Provenance: each value below was estimated by a machine-learned model emulating the named method, and none was calculated or measured. Some random noise has been added.

Using estimated HSE06, we find that the defect-pair binding energy for a complex of the Pd_i defect and Sb on the Ge sublattice at nearest-neighbour separation in Ge (remark: all defects neutral) is about 0.3 eV.
If estimated HSE06 is used for S at a site normally held by Si next to the Fe_Ge substitutional defect in SiGe (F-43m), the resulting complex binding energy (sum of the two neutral formation energies minus that of the neutral pair) is 2.00 eV.
For the defect-defect binding energy for silicon with the In_Si substitutional defect sitting right next to a substitutional N atom (remark: all defects neutral), the estimated HSE06 value is about 1.7 eV.
The neutral binding energy (referenced to the two isolated neutral defects, positive if pairing is favoured) for silicon containing a single Na atom replacing Si and a single Br atom replacing Si as nearest neighbours, according to estimated HSE06, is 3.31 eV.
Property: incremental interstitial binding energy; system: the Co_i defect bound to a vacancy decorated with four As on adjacent substitutional sites in Si (Fd-3m) (remark: all defects neutral); estimated HSE06 value: 2.2 eV.
The entry for the Ag-on-Si substitution with interstitial H as its nearest neighbour in SiGe, ordered as zinc blende (the real alloy is random) records the estimated HSE06 binding energy (cost of moving the two defects far apart, all species neutral) as 1.1 eV.
